Surrogate-model predictions

compound; space group; case; method; result
wurtzite ZnO; P63mc; Cd_Zn-Sn_Zn complex; estimated HSE06; fixed-charge binding energy for Cd_Zn(0) + Sn_Zn(+1) → Cd_Zn–Sn_Zn(+1) 0.12 eV
diamond cubic Si; Fd-3m; P at a site normally held by Si as a nearest neighbour of the Ga-on-Si substitution; surrogate HSE06; binding energy (positive if they attract) (Fermi level at mid-gap) 0.78 eV
α-quartz SiO2; P3221; Hf_Si-P_O complex; ML-estimated HSE06; fixed-charge binding energy for Hf_Si(0) + P_O(+1) → Hf_Si–P_O(+1) 0.55 eV
monoclinic ZrO2; -; complex of a Be_i interstitial and a Be_i interstitial; estimated HSE06; binding energy (positive if they attract) (Be_i(-1) + Be_i(-1) → Be_i–Be_i(-2)) 0.89 eV
quartz-type GeO2; -; N_O-Na_i complex; surrogate HSE06; binding energy (positive if they attract) (Fermi level at the host's own trapped hole's level) -2.08 eV
monoclinic HfO2; -; nearest-neighbour pair of the Ni_i defect and La substituting for Hf; surrogate HSE06; binding energy for La_Hf(-1) + Ni_i(+3) → La_Hf–Ni_i(+2) 1.02 eV
wurtzite AlN; -; nearest-neighbor pair of Sc in place of one Al atom and Fe substituting for Al; ML-estimated HSE06; binding energy of the 0 complex 0.05 eV
4H-SiC; -; S in place of one C atom next to Se replacing a C atom; ML-HSE06; complex binding energy for total charge +1 0.21 eV
CaF2; Fm-3m; nearest-neighbour configuration of one Lu atom in place of a host Ca atom and P substituting for Ca; ML-estimated HSE06; binding energy (positive if they attract) (between neutral defects) 3.44 eV
α-Al2O3; -; Ga on O's site next to Ti on Al's site; ML-estimated HSE06; defect-pair binding energy for Ga_O(+3) + Ti_Al(+1) → Ga_O–Ti_Al(+4) -0.62 eV
2H-MoS2; P63/mmc; O on S's site next to Y on Mo's site; ML-HSE06; energy released by the reaction O_S(0) + Y_Mo(-2) → O_S–Y_Mo(-2) 0.7 eV
zinc-blende GaAs; -; one F atom in place of a host As atom paired with Re substituting for Ga at nearest-neighbour distance; ML-HSE06; pair binding energy for a Fermi level at the valence band's top -0.24 eV
wurtzite GaN; -; single F atom replacing N and an interstitial Cl atom side by side; estimated HSE06; binding energy with the Fermi level at the valence band's top -0.68 eV
zinc-blende SiGe; F-43m; Ga_Si-W_Si pair, an ordered alloy; surrogate HSE06; binding energy (positive if they attract) (between neutral defects) 1.02 eV
beta-Ga2O3; C2/m; C_O-N_O pair; ML-predicted HSE06; fixed-charge binding energy (q = +4) 1.74 eV
HfZrO4; Pc; extra, interstitial Na atom beside Y replacing a Zr atom, an ordered alloy; ML-HSE06; fixed-charge binding energy (q = 0) 0.22 eV